Surrogate-model predictions

formula, space group, system, functional, remark, result
InGaZnO4, P2/m, "substitutional K on the Ga site paired with one Re atom in place of a host In atom at nearest-neighbour distance, an ordered alloy", surrogate HSE06, shallow levels aren't counted, transition level for +1/0 relative to the VBM 2.35 eV
alpha-quartz SiO2, -, Sn_Si substitutional defect directly beside substitutional Sn on the Si site, surrogate HSE06, shallow levels aren't counted, thermodynamic -1/-2 level above the valence band 6.69 eV